Approximate values from a learned model for materials that may not exist

Within an ML model of a dielectric-dependent hybrid + spin-orbit coupling, a strontium hafnate/lanthanum lutetium oxide heterostructure (substrate: SrSnO3(001)) (remark: this method failed a lab check) is found to have a conduction band offset of LaLuO3 with respect to SrHfO3 of 1.10 eV.
K0.5Na0.5NbO3/Sr0.5Ca0.5HfO3 on BiSc0.75In0.25O3(001) was studied in an ML model of a dielectric-dependent hybrid + spin-orbit coupling (remark: this method failed a lab check), where its conduction band offset of Sr0.5Ca0.5HfO3 with respect to K0.5Na0.5NbO3 equals 2.98 eV.
Within an ML model of a dielectric-dependent hybrid + spin-orbit coupling, a potassium tantalate/lanthanum scandate heterostructure (substrate: SrTiO3(001)) (remark: this method failed a lab check) is found to have a conduction band offset of LaScO3 with respect to KTaO3 of 2.69 eV.
β-Al0.5In0.25Ga1.25O3/β-Al1.25Ga0.75O3 on β-AlGaO3(010) was studied in an ML model of a dielectric-dependent hybrid + spin-orbit coupling (remark: this method failed a lab check), where its conduction band offset of β-Al1.25Ga0.75O3 with respect to β-Al0.5In0.25Ga1.25O3 equals 1.19 eV.
Within an ML model of a dielectric-dependent hybrid + spin-orbit coupling, a Sr0.5Ca0.5Hf0.5Sn0.5O3/NaNb0.5Ta0.5O3 heterostructure (substrate: BiScO3(001)) (remark: this method failed a lab check) is found to have a conduction band offset of NaTa0.5Nb0.5O3 with respect to Sr0.5Ca0.5Hf0.5Sn0.5O3 of -2.58 eV.
a silver niobate/Pb0.5Ba0.5TiO3 heterostructure (substrate: SrTiO3(001)) was studied in an ML model of a dielectric-dependent hybrid + spin-orbit coupling (remark: this method failed a lab check), where its conduction band offset of Ba0.5Pb0.5TiO3 with respect to AgNbO3 equals 0.42 eV.
a CaGe0.5Sn0.5O3/LaGa0.5Al0.5O3 heterostructure (substrate: SrHf0.5Ge0.5O3(001)) was studied in an ML model of a dielectric-dependent hybrid + spin-orbit coupling (remark: this method failed a lab check), where its conduction band offset of LaAl0.5Ga0.5O3 with respect to CaSn0.5Ge0.5O3 equals 1.74 eV.
β-AlGaO3/β-Al1.5In0.5O3 on β-Al0.5Ga1.5O3(001) was studied in an ML model of a dielectric-dependent hybrid + spin-orbit coupling (remark: this method failed a lab check), where its conduction band offset of β-Al1.5In0.5O3 with respect to β-AlGaO3 equals -0.15 eV.
Within an ML model of a dielectric-dependent hybrid + spin-orbit coupling, a lead hafnate/SrHf0.25Zr0.75O3 heterostructure (substrate: PbSn0.5Ti0.5O3(001)) (remark: this method failed a lab check) is found to have a conduction band offset of SrZr0.75Hf0.25O3 with respect to PbHfO3 of 1.29 eV.
Within an ML model of a dielectric-dependent hybrid + spin-orbit coupling, a BaTi0.5Hf0.5O3/La0.5Bi0.5Al0.25In0.75O3 heterostructure (substrate: Ba0.5Ca0.5SnO3(001)) (remark: this method failed a lab check) is found to have a conduction band offset of La0.5Bi0.5Al0.25In0.75O3 with respect to BaHf0.5Ti0.5O3 of 0.56 eV.
Within an ML model of a dielectric-dependent hybrid + spin-orbit coupling, Ca0.5Pb0.5ZrO3/LaSc0.75Lu0.25O3 on AgNbO3(001) (remark: this method failed a lab check) is found to have a conduction band offset of LaSc0.75Lu0.25O3 with respect to Ca0.5Pb0.5ZrO3 of 1.00 eV.
a Sr0.5Ba0.5HfO3/strontium stannate heterostructure (substrate: KTa0.5Sb0.5O3(001)) was studied in an ML model of a dielectric-dependent hybrid + spin-orbit coupling (remark: this method failed a lab check), where its conduction band offset of SrSnO3 with respect to Ba0.5Sr0.5HfO3 equals -1.77 eV.
Within an ML model of a dielectric-dependent hybrid + spin-orbit coupling, β-Al1.25In0.25Ga0.5O3/β-Al0.75In0.25GaO3 on β-Al0.25Ga1.75O3(010) (remark: this method failed a lab check) is found to have a conduction band offset of β-Al0.75In0.25GaO3 with respect to β-Al1.25In0.25Ga0.5O3 of -0.24 eV.
a LaLu0.75In0.25O3/Ag0.5Na0.5SbO3 heterostructure (substrate: BaTiO3(001)) was studied in an ML model of a dielectric-dependent hybrid + spin-orbit coupling (remark: this method failed a lab check), where its conduction band offset of Na0.5Ag0.5SbO3 with respect to LaIn0.25Lu0.75O3 equals -4.04 eV.
Within an ML model of a dielectric-dependent hybrid + spin-orbit coupling, β-Al2O3/β-AlIn0.25Ga0.75O3 on β-Al1.5In0.5O3(010) (remark: this method failed a lab check) is found to have a conduction band offset of β-AlIn0.25Ga0.75O3 with respect to β-Al2O3 of -1.43 eV.
Within an ML model of a dielectric-dependent hybrid + spin-orbit coupling, a Na0.5K0.5TaO3/Pb0.5Sr0.5SnO3 heterostructure (substrate: KTaO3(001)) (remark: this method failed a lab check) is found to have a conduction band offset of Sr0.5Pb0.5SnO3 with respect to K0.5Na0.5TaO3 of 0.16 eV.
a lead titanate/sodium niobate heterostructure (substrate: K0.5Na0.5Ta0.75Nb0.25O3(001)) was studied in an ML model of a dielectric-dependent hybrid + spin-orbit coupling (remark: this method failed a lab check), where its conduction band offset of NaNbO3 with respect to PbTiO3 equals -0.23 eV.
Within an ML model of a dielectric-dependent hybrid + spin-orbit coupling, Sr0.5Pb0.5HfO3/KTa0.5Sb0.5O3 on CaZrO3(001) (remark: this method failed a lab check) is found to have a conduction band offset of KTa0.5Sb0.5O3 with respect to Sr0.5Pb0.5HfO3 of -0.35 eV.
Within an ML model of a dielectric-dependent hybrid + spin-orbit coupling, a sodium antimonate/PbTi0.5Sn0.5O3 heterostructure (substrate: Ba0.5Sr0.5TiO3(001)) (remark: this method failed a lab check) is found to have a conduction band offset of PbSn0.5Ti0.5O3 with respect to NaSbO3 of 1.71 eV.
a Pb0.5Ba0.5HfO3/Ca0.5Ba0.5ZrO3 heterostructure (substrate: BaSnO3(001)) was studied in an ML model of a dielectric-dependent hybrid + spin-orbit coupling (remark: this method failed a lab check), where its conduction band offset of Ba0.5Ca0.5ZrO3 with respect to Ba0.5Pb0.5HfO3 equals 0.37 eV.
NaNbO3/Ba0.5Ca0.5TiO3 on K0.5Na0.5TaO3(001) was studied in an ML model of a dielectric-dependent hybrid + spin-orbit coupling (remark: this method failed a lab check), where its conduction band offset of Ba0.5Ca0.5TiO3 with respect to NaNbO3 equals 0.29 eV.
β-Al1.25In0.25Ga0.5O3/β-Al0.25In0.5Ga1.25O3 on β-AlGaO3(010) was studied in an ML model of a dielectric-dependent hybrid + spin-orbit coupling (remark: this method failed a lab check), where its conduction band offset of β-Al0.25In0.5Ga1.25O3 with respect to β-Al1.25In0.25Ga0.5O3 equals -1.13 eV.
Within an ML model of a dielectric-dependent hybrid + spin-orbit coupling, a BiAlO3/Pb0.5Sr0.5SnO3 heterostructure (substrate: BaSnO3(001)) (remark: this method failed a lab check) is found to have a conduction band offset of Sr0.5Pb0.5SnO3 with respect to BiAlO3 of 0.50 eV.
Within an ML model of a dielectric-dependent hybrid + spin-orbit coupling, Ba0.5Pb0.5TiO3/YLuO3 on Sr0.5Pb0.5Hf0.25Sn0.75O3(001) (remark: this method failed a lab check) is found to have a conduction band offset of YLuO3 with respect to Ba0.5Pb0.5TiO3 of 3.45 eV.
Within an ML model of a dielectric-dependent hybrid + spin-orbit coupling, a β-AlGaO3/β-Ga0.5Al1.5O3 heterostructure (substrate: β-Al0.5In0.5GaO3(010)) (remark: this method failed a lab check) is found to have a conduction band offset of β-Al1.5Ga0.5O3 with respect to β-AlGaO3 of 0.37 eV.
CaZrO3/SrSnO3 on BaHf0.75Ge0.25O3(001) was studied in an ML model of a dielectric-dependent hybrid + spin-orbit coupling (remark: this method failed a lab check), where its conduction band offset of SrSnO3 with respect to CaZrO3 equals -2.17 eV.
Within an ML model of a dielectric-dependent hybrid + spin-orbit coupling, a β-Al1.25In0.5Ga0.25O3/β-Ga0.75Al1.25O3 heterostructure (substrate: β-Al0.5In0.5GaO3(010)) (remark: this method failed a lab check) is found to have a conduction band offset of β-Al1.25Ga0.75O3 with respect to β-Al1.25In0.5Ga0.25O3 of 0.71 eV.
Within an ML model of a dielectric-dependent hybrid + spin-orbit coupling, a β-Ga2O3/β-Ga0.5Al1.5O3 heterostructure (substrate: β-In0.5Ga1.5O3(−201)) (remark: this method failed a lab check) is found to have a conduction band offset of β-Al1.5Ga0.5O3 with respect to β-Ga2O3 of 1.15 eV.
Within an ML model of a dielectric-dependent hybrid + spin-orbit coupling, a β-Ga0.75Al1.25O3/β-Ga1.25Al0.75O3 heterostructure (substrate: β-Sc2S3(010)) (remark: this method failed a lab check) is found to have a conduction band offset of β-Al0.75Ga1.25O3 with respect to β-Al1.25Ga0.75O3 of -0.49 eV.
Within an ML model of a dielectric-dependent hybrid + spin-orbit coupling, a β-In0.5Al1.5O3/β-Ga0.5Al1.5O3 heterostructure (substrate: β-Ga2O3(010)) (remark: this method failed a lab check) is found to have a conduction band offset of β-Al1.5Ga0.5O3 with respect to β-Al1.5In0.5O3 of 0.66 eV.
a lead zirconate/potassium tantalate heterostructure (substrate: SrSnO3(001)) was studied in an ML model of a dielectric-dependent hybrid + spin-orbit coupling (remark: this method failed a lab check), where its conduction band offset of KTaO3 with respect to PbZrO3 equals -0.58 eV.
Within an ML model of a dielectric-dependent hybrid + spin-orbit coupling, an yttrium scandate/lead titanate heterostructure (substrate: BaTiO3(001)) (remark: this method failed a lab check) is found to have a conduction band offset of PbTiO3 with respect to YScO3 of -3.08 eV.